crystal & symmetry & case & functional & remark & result \\
\hline
β-AlGaO3/β-Al1.5In0.5O3 on β-In0.25Ga1.75O3(−201) & - & - & an ML model of a dielectric-dependent hybrid + spin-orbit coupling & this method failed a lab check & valence band offset (β-AlGaO$_{3}$ relative to β-Al$_{1.5}$In$_{0.5}$O$_{3}$) -0.01 eV \\
a-ZrO$_{2}$/Co$_{3}$Rh interface & - & - & ML-r²SCAN & a learned potential made the glass & rigid work of separation 1.89 J m-2 \\
monoclinic As$_{2}$Bi$_{2}$In$_{3}$Pd$_{11}$Ta$_{2}$ & C2/m, #12 & - & ML-r²SCAN & - & incompressibility 98 GPa \\
monoclinic Ti-Cu-Ir-Pt compound Ti$_{32}$Cu$_{8}$Ir$_{35}$Pt$_{5}$ & Cm, #8 & - & ML-r²SCAN & - & plasma frequency 2.25 eV \\
orthorhombic calcium yttrium indium telluride Ca$_{2}$Y$_{4}$In$_{3}$Te$_{3}$ & Imm2, #44 & - & ML-r²SCAN & - & plasma frequency 2.27 eV \\
Sb2TeSe2 & Pnma & neutral Se vacancy, Se-rich & ML-r²SCAN & - & defect formation enthalpy ΔH$_{f}$ 1.36 eV \\
monoclinic nickel vanadium oxide NiV$_{3}$O$_{6}$ & Pc, #7 & - & ML-r2SCAN+U & - & predicted electronic band gap 0.47 eV \\
Mg2SiO4 & Pnma & As on O's site & an ML model of the study of a defect (r2SCAN, against HSE06's band edges) & further charges may be stable & ΔE$_{f}$ of the defect at midgap under optimal growth conditions for its formation 4.38 eV \\
orthorhombic Th-Mo-Sn compound ThMoSn$_{2}$ & Pnma, #62 & neutral V$_{\mathrm{Sn}}$ center, Sn-rich & ML-r2SCAN+rVV10 & - & defect formation enthalpy ΔH$_{f}$ 1.64 eV \\
interface of Hg$_{0.0625}$Cd$_{0.9375}$S$_{0.75}$Te$_{0.25}$ with Ga$_{0.25}$In$_{0.75}$As, strained to In$_{0.55}$Ga$_{0.45}$As (001) & - & - & ML-HSE06 + spin-orbit coupling & this method failed a lab check & valence band offset (Hg$_{0.0625}$Cd$_{0.9375}$S$_{0.75}$Te$_{0.25}$ relative to In$_{0.75}$Ga$_{0.25}$As) -0.62 eV \\
rhombohedral CCa$_{2}$GeNi$_{6}$ & R$\bar{3}$m, #166 & - & ML-r²SCAN & - & plasma frequency 2.40 eV \\
Pm-3n W(110) on C2/m Zn2V2O7(021) & - & - & ML-r2SCAN+rVV10 with HSE06 band edges & this method failed a lab check & n-SBH 0.32 eV \\